Estimates, from a fitted model

# ML-estimated direct gap [eV]; ML-estimated formation enthalpy [eV/atom]; ML-estimated thermal conductivity κ [W/(cm K)]; ML-estimated band gap [electronvolts]; ML-estimated melting point [kelvin]
Mo0.95Co0.05S2: 1.57 -0.9 0.54 1.78 1536
NaPdN: 1.19 -0.08 0.086 0.70 1154
RbZnAs₀.₈P₀.₂O₄: 5.53 -2.0 0.0174 4.95 1192
Nb₂CoPb₃O₉: 2.32 -2.0 0.0135 2.26 1536
Mn₀.₁₄₅Ti₀.₉₂Si₀.₀₈Se₂: 0.48 -1.2 0.0147 0.18 1381
Rb₂Hg₉S₆I₁₂Pd: 2.02 -0.47 0.00296 1.93 671
KBa₄Ge₂As₅: 1.16 -1.0 0.0083 0.97 1394
Cu₂Tl₂CrO₄ (P4₂/mcm): 1.61 -1.2 0.0155 1.55 1194
Ba₂GdTaO₆ (barium gadolinium tantalate): 5.07 -3.4 0.0283 4.61 2614
Rb2Al2SeS3: 4.31 -1.5 0.0097 3.83 1155
HSrIO: 5.10 -2.0 0.0176 5.03 966
CaZn3Mn9H4N9: 2.04 -0.48 0.0490 2.02 1344
Ag₄Y₂O₅: 2.71 -1.9 0.0185 2.66 1506
Cs₂V₂CoBr₂O₆: 2.35 -2.1 0.0113 1.81 1013
La₂As₃N₇: 3.51 -0.50 0.060 2.79 1389
Ag0.9Cu0.1Bi3S5: 0.91 -0.30 0.0063 0.79 981
Ba₅NbN₅: 1.84 -1.0 0.0129 1.52 1414
Ba₀.₆₉O₃Sr₀.₃₁Ti: 3.67 -3.4 0.0345 3.37 1890
Rb₂AgBiCl₁.₈₇I₄.₁₃: 2.35 -1.1 0.00301 2.04 758
OIrAs: 2.53 -1.0 0.138 2.05 1815
H₃C₃Pd₂N₃Br₂: 3.00 0.06 0.0204 2.73 497
Si0.89Ge0.11: 1.53 -0.05 0.333 1.02 1468
Al2Bi4O9: 3.57 -2.0 0.0185 3.21 1353
CuGa₅S₈: 2.68 -0.9 0.0345 2.57 1388